Values estimated by a neural network (not calculations):

Q: What does ML-r²SCAN give for the (210) surface of Co3AtRh3Au (Pm-3m)?
A: The work function is 4.45 eV.

Q: What does ML-r²SCAN give for a (151)-oriented orthorhombic intermetallic TiPd5In4 surface (Cmmm)?
A: The work function is 4.48 eV.

Q: What does ML-r²SCAN give for the (100) surface of Zr2TaGa (Fm-3m)?
A: The work function is 3.66 eV.

Task: estimate the ML-r²SCAN result for the (10-10) surface of Ca2CuGe3 (P6/mmm).
Answer: work function 2.50 eV